* a-SiO2 covered by Pt3Au: ML-r²SCAN (remark: a learned potential made the glass) rigid work of separation 0.27 J m⁻²
* intermetallic La4CoCu3 (P4/mmm, tetragonal), (102) surface: ML-RPBE RPBE adsorption energy of C 1.92 eV